A fitted model's guesses (not simulated directly):

We ran ML-r²SCAN on SrPdCaSi$_2$ [I-4m2, tetragonal] and found that its colour CIELAB (L*) is 71.2.
When RhKZnGa [F-43m, cubic] is calculated with ML-r²SCAN, the colour CIELAB (L*) is 76.8.
When Ga8In [I4/mmm] is calculated with ML-r²SCAN, the colour CIELAB (L*) is 96.4.
When AuBiSb [P2$_1$3, cubic] is calculated with ML-r²SCAN, the colour CIELAB (L*) is 85.2.